Estimated by a model fitted to DFT

ML-predicted r²SCAN+rVV10 predicts that MnIr (101) (P4/mmm) grown on Ta2C (01-11) (P-3m1) has a work of separation of 4.15 J/m².
ML-predicted r²SCAN+rVV10 predicts that Bi2Te3 (0001) (R-3m) grown on CaSnF6 (11-20) (R-3) has a work of separation of 0.19 J/m².